According to ML-hybrid DFT (HSE06), MgSiTeO5 in P-1 has a predicted band gap E_g of 5.00 eV.
According to ML-hybrid DFT (HSE06), HgB3O7H3 in P21/c, #14 has a predicted band gap E_g of 4.48 eV.
According to ML-hybrid DFT (HSE06), Zr3Ta2Te3Se in Cm has a predicted band gap E_g of 0.00 eV.
At the ML-G0W0 with spin-orbit coupling level, CrVSe3 in P21/m shows a predicted band gap E_g of 0.65 eV.
At the ML-DD-r²SCANH with spin-orbit coupling level, Ag2Ga2AlScLi2O8 in P-1, #2 shows a predicted band gap E_g of 3.98 eV.
According to ML-G0W0 with spin-orbit coupling, H4KBiO6 in C2, #5 has a predicted band gap E_g of 4.36 eV.
At the ML-hybrid DFT (HSE06) level, MgAgPS4 in P-1, #2 shows a predicted band gap E_g of 3.24 eV.
According to ML-hybrid DFT (HSE06), TmAgO2 in R-3m (remark: 4f levels left out) has a predicted band gap E_g of 3.67 eV.